Task: estimate the ML-r2SCAN+rVV10 result for a-Si$_{0.56}$Ti$_{0.23}$Ge$_{0.21}$O$_2$ (remark: a learned potential made the glass).
Answer: Young's modulus 58 GPa

Task: estimate the ML-r2SCAN+rVV10 result for amorphous C58B17N25 at 3.153 g/cm³ (remark: a learned potential made the glass).
Answer: Young's modulus 624 GPa

Task: estimate the ML-r2SCAN+rVV10 result for a-Zn$_{0.12}$Se$_{0.52}$S$_{0.36}$ (remark: a learned potential made the glass).
Answer: Young's modulus 14.7 GPa

Task: estimate the ML-r2SCAN+rVV10 result for a-La$_{0.74}$Sr$_{0.26}$O$_{1.37}$ (remark: a learned potential made the glass).
Answer: Young's modulus 66 GPa

Q: What does ML-r2SCAN+rVV10 give for amorphous Ge16Te59S25 (remark: a learned potential made the glass)?
A: The Young's modulus is 18.5 GPa.

Q: What does ML-r2SCAN+rVV10 give for a-Ta$_{0.39}$Ti$_{0.39}$Ge$_{0.12}$Nb$_{0.1}$O$_{2.245}$ (remark: a learned potential made the glass)?
A: The Young's modulus is 92 GPa.

Task: estimate the ML-r2SCAN+rVV10 result for a-SiCaO$_x$N$_y$ (Si:Ca = 55:45, O:N = 63:37) (remark: a learned potential made the glass).
Answer: Young's modulus 102 GPa

Q: What does ML-r2SCAN+rVV10 give for a-C-Si-H (35 at.% Si and 6 at.% H, balance C, density 2.143 g/cm³) (remark: a learned potential made the glass)?
A: The Young's modulus is 158 GPa.